None of the values below was calculated or measured; each is a machine-learned estimate of what the named method would yield. Some random noise has been added.

For reference, the surrogate r2SCAN+rVV10 relaxed adhesion energy (work per area to split the interface, minimized over which surface keeps the impurity) for Sn(100) on Al₂O₃(0001) (corundum structure) with C at a coverage of 0.75 ML trapped beneath the film (remark: this method failed a lab check: a work of adhesion's change between two substrates) is 1.14 J/m².
The surrogate r2SCAN+rVV10 interfacial work of separation for Li(110) bonded to HfC(110) (rock salt type) with 9.3 B atoms per square nanometre in between (remark: this method has passed no lab check, and failed one on pairs that react) is 1.7 J/m².
Surrogate r2SCAN+rVV10 | the Al(001)/Ga₂O₃(010) (β-gallia structure) stack with Zr impurities at 1.1e15 cm⁻² between the layers (remark: this method failed a lab check: a work of adhesion's change between two substrates) | relaxed work of separation | about 2.8 J/m²
Going by surrogate DFT-r2SCAN, the work of separation for Bi(0001) on NiSi(011) (MnP type) with S at a coverage of 1.57 ML trapped beneath the film (remark: not checked against measurements) should be about 0.3 J/m².
System: Cr(110) on TaN(101̄0) (tungsten carbide structure) with 0.92 ML of B where the two meet (remark: not checked against measurements); functional: surrogate DFT-r2SCAN; interfacial work of separation (both surfaces relaxed, impurity retained by the one that binds it more strongly): 2.0 J/m².
The surrogate r2SCAN+rVV10 result for the separation energy per unit area (after relaxation, impurity kept on the side that minimizes the energy) of an interface holding O impurities at 8.2e14 cm⁻² between Cr(110) and Zr-ended Zr₂SnC(0001) (211 MAX type) (remark: this method has passed no lab check, and failed one on pairs that react) is about 2.2 J/m².
Entry for the Ir(111)/Sr-ended SrHfO₃(010) (orthorhombic perovskite type) interface after the addition of Si impurities at 6.0e14 cm⁻² (remark: this method failed a lab check: a work of adhesion's change between two substrates): surrogate r2SCAN+rVV10 relaxed work of separation (impurity left on the energetically preferred surface) = about 2.3 J/m².
Next is a film of TiAl(101) on Al-ended V₂AlC(0001) (211 MAX type) with F at a dose of 6.0e14 cm^-2 at the interface (remark: this method has passed no lab check, and failed one on pairs that react), where surrogate r2SCAN+rVV10 puts the relaxed film-substrate work of separation at 1.1 J/m².
The surrogate r2SCAN+rVV10 functional places the separation energy per unit area (after relaxation, impurity kept on the side that minimizes the energy) for a film of Ag(111) on Mo₅Si₃(101) (W5Si3 type) with Cl at a coverage of 2/3 ML at the interface (remark: this method has passed no lab check, and failed one on pairs that react) at 1.13 J/m².
